Every entry in this file is a machine-learned estimate of what the listed functional would return, not a calculated or measured result. Some random noise has been added.

The ML-predicted r2SCAN+rVV10 prediction for the film-substrate work of separation (including relaxation, with the impurity remaining on the surface where it is more stable) of a film of Os(0001) on PtCoO2(01-12) with 0.75 ML of sulfur at the interface (remark: this method has passed no lab check, and failed one on pairs that react) is 0.60 J/m².
For a system consisting of an overlayer of Al3Sc(111) on Ti-terminated TiB2(0001) with an amount of chlorine equivalent to 3/4 ML at the buried interface (remark: not checked against measurements), the ML-predicted r2SCAN relaxed film-substrate work of separation is about 0.2 J/m².
For the Sc(0001)/Si2N2O(110) junction incorporating 5.0e14 atoms/cm² of sulfur (remark: this method failed its lab check), we find the ML-predicted r2SCAN+rVV10 work of separation to be 2.4 J/m².
For the impurity-modified work of separation of a layer of NiAl(110) on a substrate of V2C(111) with 9.7 carbon atoms per square nanometre sandwiched between them (remark: not checked against measurements), ML-predicted r2SCAN yields about 2.20 J/m².
For reference, the ML-predicted r2SCAN+rVV10 impurity-modified work of separation for the NiAl(110)/HfN(001) boundary decorated with chlorine at a coverage of 0.44 ML (remark: this method has passed no lab check, and failed one on pairs that react) is 0.3 J/m².
In ML-predicted r2SCAN+rVV10, the relaxed work of separation (cost per unit area of detaching the film, with the impurity on the more favourable face) associated with Hf(0001)/CoSi(001) with carbon impurities at 1.1e15 cm⁻² between film and substrate (remark: this method has passed no lab check, and failed one on pairs that react) is about 2.0 J/m².
We report the ML-predicted r2SCAN relaxed work of separation (cost per unit area of detaching the film, with the impurity on the more favourable face) for an overlayer of Au(111) on Ta2Si(112) with an amount of carbon equivalent to 0.67 ML at the buried interface (remark: not checked against measurements) as 1.15 J/m².
In this work, the relaxed separation energy per unit area for Au(111) in contact with baddeleyite-structured HfO2(-111) across an interface containing 9.2e14 chlorine atoms per square centimetre (remark: not checked against measurements) at the ML-predicted r2SCAN level is 0.1 J/m².
ML-predicted r2SCAN+rVV10 puts the relaxed separation energy per unit area for In(101)/Ti-terminated Ti5Si3(0001) with 0.19 ML of sulfur between film and substrate (remark: this method has passed no lab check, and failed one on pairs that react) at 1.7 J/m².
The work of separation (relaxed, with the impurity staying on whichever surface gives the lower energy) obtained with ML-predicted r2SCAN+rVV10 for the interface between Cu(001) and Sr-terminated SrMoO3(001) containing 0.85 ML of sulfur (remark: this method has passed no lab check, and failed one on pairs that react) is 1.7 J/m².
The ML-predicted r2SCAN value of the film-substrate work of separation (including relaxation, with the impurity remaining on the surface where it is more stable) for the Pd(111)/baddeleyite-structured ZrO2(111) junction incorporating sulfur at 0.27 monolayer coverage (remark: not checked against measurements) is 0.0 J/m².
For the work of separation (relaxed separated slabs minus the joined interface, per unit area, with the impurity on its preferred side) of Bi(0001)/V-terminated VB2(0001) with 0.43 ML of chromium between film and substrate (remark: this method has passed no lab check, and failed one on pairs that react), ML-predicted r2SCAN+rVV10 yields 2.0 J/m².
